RbOH·3H₂O in P2₁/c; ML-HSE06 hybrid DFT; predicted band gap: 6.57 eV
GaLiTeS in Cc; ML-GW (G0W0 from r²SCAN); predicted band gap: 3.59 eV
AgMg4B3N6 in Immm; ML-HSE06 hybrid DFT; predicted band gap: 2.61 eV
CuSi₁₂Mo₂Ir₃ in P2/m; ML-HSE06 hybrid DFT; predicted band gap: 0.05 eV
Sr3Ge4P6 in P21/m; ML-HSE06 hybrid DFT; predicted band gap: 1.01 eV
Ir₂NiO₅ in Pmn2₁; ML-HSE06 hybrid DFT; predicted band gap: 0.04 eV
CaGeAs₂ in I-42d; ML-HSE06+D3; predicted band gap: 1.18 eV
Ga₄Y₂Sr₆O₁₅ in C2; ML-GW (G0W0 from r²SCAN); predicted band gap: 5.99 eV
Pt₃Ru₂Pd₃Mn₆Ca₂O₂₄ in P4mm; ML-HSE06 hybrid DFT; predicted band gap: 0.33 eV
Gd3MgAlS7 in P63; ML-HSE06 hybrid DFT; predicted band gap: 3.31 eV
Co₃AcSr₅Te₂O₁₆ in P1; ML-GW (G0W0 from r²SCAN); predicted band gap: 2.46 eV
Zr₃Si₃Te₄O₂₄ in R-3; ML-HSE06 hybrid DFT; predicted band gap: 5.08 eV
MoGa₂O₆ in C2; ML-HSE06 hybrid DFT; predicted band gap: 4.21 eV
Ba₃LaC₂N₄F₅ in Cm; ML-HSE06 hybrid DFT; predicted band gap: 5.19 eV
SrNa₂BaGe₂At₂O₈ in Pc; an ML model of an optimally tuned hybrid with spin-orbit coupling; predicted band gap: 3.62 eV
Sn₆Be₂Na₄B₉N₉Se₁₀S₆ in P-6m2; ML-HSE06 hybrid DFT; predicted band gap: 1.33 eV